Approximate values: calculated results with some random noise added.

Going by approximate PBE0, the (0/−2) transition level above the valence band for a pair made of a H interstitial and a F interstitial in alpha-quartz SiO2 (P3221) should be about 6.61 eV.
Q: What is the approximate HSE06 (−3/−4) transition level above the valence band for a silicon divacancy in 4H-SiC (remark: v_Si–v_Si(-3) can rearrange into a lower defect; the host may rearrange around v_Si–v_Si(-3); v_Si–v_Si(-4) can rearrange into a lower defect; v_Si–v_Si(-4) may not be converged)? A: about 3.12 eV.
Applied to As on Si's site next to Pt on Si's site in diamond cubic Si (Fd-3m), approximate HSE06 gives the (0/−1) acceptor level above the valence band as 1.2 eV.
Within approximate HSE06, the (+2/0) transition level above the valence band for a pair made of interstitial Ga and a C-for-N substitution in wurtzite GaN (P63mc) comes to 2.52 eV.
For C on O's site next to Ga on Al's site in α-Al2O3 (R-3c) (remark: C_O–Ga_Al(+6) may not be converged; C_O–Ga_Al(+4) may not be converged), we find the approximate HSE06 (+6/+4) transition level above the valence band to be 1.17 eV.
The approximate r2SCAN functional places the (+4/+3) transition level above the valence band for a pair made of a N-for-O substitution and a Ca-for-Hf substitution in monoclinic HfO2 (remark: the host may rearrange around Ca_Hf–N_O(+4); Ca_Hf–N_O(+4) may not be converged) at about -0.40 eV.
Within approximate r2SCAN, the (+2/0) transition level above the valence band for a pair made of a H interstitial and an O-for-P substitution in zinc blende GaP (F-43m) comes to 0.02 eV.
Method: approximate HSE06; property: (0/−2) transition level above the valence band; structure: a pair made of a Zr vacancy and a W-for-Hf substitution in HfZrO4 (Pc, ordered alloy) (remark: a level of W_Hf–v_Zr may be missing); value: 1.75 eV.
For a system consisting of N on O's site next to Zr on Al's site in α-Al2O3 (R-3c), the approximate PBE0 (+2/+1) double donor level above the valence band is 2.28 eV.
